Estimated by a model fitted to DFT

[surrogate r2SCAN+rVV10] tetragonal titanium trialuminide (112)/perovskite NdRhO3(100) stack (remark: this method failed a lab check: work of separation): ideal work of separation = 3.86 J m-2
[surrogate r2SCAN+rVV10] C15 YNi2(110)/antifluorite potassium telluride (111) stack (remark: this method failed a lab check: work of separation): ideal work of separation = 0.71 J m-2